## H3NiO7STl (Pnma)
ML-r2SCAN+U shifted to the HSE06 gap results
constringence: 48.4

## FeGaCrO4 (P4122)
ML-r2SCAN+U shifted to the HSE06 gap results
constringence: 22.5

## Cl12H2MoTlW (P1)
ML-r2SCAN+U+rVV10 shifted to the HSE06 gap results
constringence: 8.1

## MgAsO2N (Pmc21)
ML-r2SCAN shifted to the HSE06 gap results
constringence: 38.4

## Ge2Na2Se5 (Cmcm)
ML-r2SCAN shifted to the HSE06 gap results
constringence: 9.2

## O4TeU (Ima2)
ML-r2SCAN shifted to the HSE06 gap results
constringence: 19.9

## GaCoF6 (R-3)
ML-r2SCAN+U shifted to the HSE06 gap results
constringence: 33.6

## Rh2(CN2)NCl (Cmmm)
ML-r2SCAN shifted to the HSE06 gap results
constringence: 7.9

## AsNaO5Zr (P2_1/c)
ML-r2SCAN shifted to the HSE06 gap results
constringence: 43.4

## HgLiNO4 (P2_1/c)
ML-r2SCAN+rVV10 shifted to the HSE06 gap results
constringence: 32.1

## Bi3ZrNbO9 (P21)
ML-r2SCAN shifted to the HSE06 gap results
constringence: 23.4

## FKO4PV (P-1)
ML-r2SCAN+U shifted to the HSE06 gap results
constringence: 35.4

## F5NiSb (C2/c)
ML-r2SCAN+U shifted to the HSE06 gap results
constringence: 38.5

## K2AgSbS4 (I-42m)
ML-r2SCAN+rVV10 shifted to the HSE06 gap results
constringence: 10.0

## CsF6GaSr (P312)
ML-r2SCAN shifted to the HSE06 gap results
constringence: 94

## F6Hg3S2Zr (P-3m1)
ML-r2SCAN shifted to the HSE06 gap results
constringence: 26.8

## Hf5H12CuN2O4 (P-1)
ML-r2SCAN+rVV10 shifted to the HSE06 gap results
constringence: 15.7

## LiO8ScW2 (C2/c)
ML-r2SCAN shifted to the HSE06 gap results
constringence: 28.3

## AsCrKO6 (P312)
ML-r2SCAN shifted to the HSE06 gap results
constringence: 8.1

## C11H15N3O3S (P-1)
ML-r2SCAN shifted to the HSE06 gap results
constringence: 19.8

## Lu2O9Sr3U (P-3m1)
ML-r2SCAN shifted to the HSE06 gap results
constringence: 34.7

## C26H28CoAg4O12 (P-1)
ML-r2SCAN+rVV10 shifted to the HSE06 gap results
constringence: 29.9

## C14H10Ag2Br2O9 (C2/c)
ML-r2SCAN+rVV10 shifted to the HSE06 gap results
constringence: 21.6

## C14H16ZnN10O8 (P-1)
ML-r2SCAN+rVV10 shifted to the HSE06 gap results
constringence: 20.7